A fitted model's guesses for real and hypothetical materials (not first-principles results).

ML-r2SCAN+rVV10 predicts that tetragonal NiIn$_{10}$Sb$_{3}$S$_{12}$N$_{2}$ (space group P4/mmm) has a Drude plasma frequency of 1.73 eV.
ML-DFT (r2SCAN) predicts that tetragonal RhPt$_{7}$Al$_{8}$TiDy$_{7}$ (space group P4/mmm) has a Drude plasma frequency of 2.95 eV.
ML-DFT (r2SCAN) gives LaZnOAl2 (space group I4mm) a Drude plasma frequency of 4.07 eV.
ML-DFT (r2SCAN) gives La2V12Ag3Sn3W3 (space group P-1) a Drude plasma frequency of 1.64 eV.
ML-DFT (r2SCAN) predicts that trigonal Sn$_{4}$ZnNi$_{3}$Sr$_{2}$ (space group P3m1) has a Drude plasma frequency of 4.51 eV.
ML-DFT (r2SCAN) gives V6Mo5Ni (space group Immm) a Drude plasma frequency of 4.39 eV.
ML-DFT (r2SCAN) predicts that monoclinic Sr$_{3}$Co$_{2}$Rh$_{4}$ (space group C2/m) has a Drude plasma frequency of 2.33 eV.
ML-DFT (r2SCAN) gives hexagonal Cu$_{3}$Zn$_{6}$Y$_{2}$ (space group P-62m) a Drude plasma frequency of 4.77 eV.
ML-DFT (r2SCAN) gives tetragonal TaHfN (space group P4/mmm) a Drude plasma frequency of 5.45 eV.
ML-DFT (r2SCAN) gives orthorhombic Ga$_{4}$Pt$_{2}$Ca (space group Pnma) a Drude plasma frequency of 4.48 eV.
ML-DFT (r2SCAN) gives Ca8La4YAl3 (space group P4/mmm) a Drude plasma frequency of 1.84 eV.
ML-r2SCAN+rVV10 gives monoclinic La$_{6}$SbAs$_{2}$Se$_{3}$ (space group C2/m) a Drude plasma frequency of 3.45 eV.